Properties predicted by machine learning for materials that may not exist (not first-principles results).

With ML-r2SCAN, we obtain for orthorhombic Mg-Ag-Sn-Au compound Mg7AgSnAu6 in Imma, No. 74 a heat of formation of -0.5 eV atom⁻¹.

With ML-r2SCAN, we obtain for rhombohedral Bi-In compound Bi4In3 in R-3, No. 148 a heat of formation of 0.0 eV atom⁻¹.